# A fitted model's guesses for known or invented materials (not calculations)

Formula, Symmetry, System, Method, Remark, Result
Os(0001) on Y2Si2O7(110) (thortveitite structure), -, -, ML-r2SCAN+rVV10, this method failed a lab check, work of adhesion (at most twice the metal's surface energy) 1.2 J/m²
Al0.875Ga0.125As0.4375P0.5625/In0.6875Ga0.3125As0.5P0.5 on InP(001), -, -, ML-HSE06 with spin–orbit coupling, -, predicted first layer's gap 1.5 eV
In2NiSe4, P-3m1, at 300 K, ML-r2SCAN+rVV10, -, median speed (heat carriers) 1.8 km/s
Au5Pd7V2Eu5, P2_1/m, -, ML-r²SCAN, -, absorption of a small sphere in water (400 to 700 nm) 18 μm²/μm³
AlGa2Ag3, Pmmn, -, ML-r²SCAN, -, wavelength (dip in reflectance) 588 nm
Ru4Ba3Ca3, Amm2, -, ML-r²SCAN, -, highest plasma frequency 2.3 eV
Sn4Pt4La3, I-43m, -, ML-r²SCAN, -, permittivity at 633 nm (ε1) 2
neodymium tantalate, Pna2_1, -, ML-r2SCAN shifted to the HSE06 gap, -, birefringence at 589 nm 0.07